Within ML-r²SCAN with HSE06 band edges, Ge(110) with a NiAs2 overlayer (remark: this method failed a lab check) is found to have an electron barrier of 0.59 eV.

monolayer WSi2N4 on Nb(110) was studied in ML-r²SCAN+rVV10, where its unrelaxed work of separation equals 0.46 J/m².